Machine-learning estimates, not calculations

Formula & Method & Remark & Result \\
\hline
CrO$_2$(110) deposited on BaZrO$_3$(100) & ML-r2SCAN+rVV10 & this method failed a lab check: work of separation & work of separation (WoS) 1.12 J m⁻² \\
NiSb$_2$(010) deposited on Pt$_2$Ge(10$\bar{1}$0) & ML-r2SCAN+rVV10 & - & work of separation (WoS) 1.92 J m⁻² \\
Si$_2$N$_2$O(110) deposited on Ta$_2$O$_5$(110) & ML-r2SCAN+rVV10 & - & work of separation (WoS) 1.68 J m⁻² \\
AlB$_2$(0001) deposited on hexagonal Co(10$\bar{1}$0) & ML-r2SCAN+rVV10 & - & work of separation (WoS) 4.46 J m⁻² \\
I4/mmm TaNi2(001) on P4/nmm BaHfN2(001) & ML-r2SCAN+rVV10 & this method failed a lab check: work of separation & work of separation (WoS) 1.02 J m⁻² \\
Hf$_3$Ge$_2$(111) deposited on BaH$_2$(100) & ML-r2SCAN+rVV10 & this method failed a lab check: work of separation & work of separation (WoS) 1.68 J m⁻² \\
Zr(0001)/MgTiO$_3$(0001) (ilmenite type) interface & ML-r2SCAN+rVV10 & this method failed a lab check: a work of adhesion's change between two substrates & interfacial cleavage energy 1.87 J m⁻² \\
Ti$_2$GaC(0001) deposited on V(110) & ML-r2SCAN+rVV10 & - & work of separation (WoS) 4.74 J m⁻² \\